Estimates, from a fitted model

Columns: ML-estimated volume per atom [Å³]; ML-estimated bulk modulus B [gigapascals]; ML-estimated enthalpy of formation [eV/atom]
MgAgSbS4, 22 39.7 -0.61
La2Cu2Mg2SiSe [P4mm, No. 99], 22 62 -0.71
YbBSe3, 22 47.5 -1.09
Ni2C, 9.2 218 0.07
KNa2Ga2B3O9, 12.5 53 -2.46
Sn0.75Ti0.25O2, 11.5 199 -2.27
CsNbSe2O9, 16.8 23.4 -1.56
GeBi6S10, 25 41.4 -0.34
Rb2H2VO5, 15.4 26.1 -1.95
PrSc3Al4O12, 10.0 210 -3.71
Nb2V2CaO9, 11.5 143 -2.93
Ag2BeSiO4, 11.2 131 -1.99
YAs2Os2, 17.2 138 -0.53
LaSbPd, 25 77 -1.19
CaFe4Br2O6, 15.9 57 -1.80
Ba2SmTaO5.9Mn0.1, 15.3 150 -3.41
SrFeN1.41O1.59, 13.3 104 -1.53
Zn6Sr3As7Ga, 22 58 -0.70
SnAg2HgS4, 24 49.3 -0.30
Li2Cl4F [Cmmm], 20 14.8 -1.41
CoP2F12, 12.9 19.3 -2.67
RhH6C3Se3S, 15.0 11.3 0.00
AlGaTe3, 31 30.2 -0.60
NiAsH4C5NO3, 11.6 20.0 -0.41